Within ML-r2SCAN+rVV10, BAsS4 [P2_1] is found to have a me* (DOS) of 1.88 mₑ.